Estimates from a network trained on simulations

## V3Ge/AlN (0001)
ML-r2SCAN results
interface energy: 2.39 J/m²